## CrLaO₃S₃W (#42)
ML-r2SCANh results
static dielectric constant: 16.5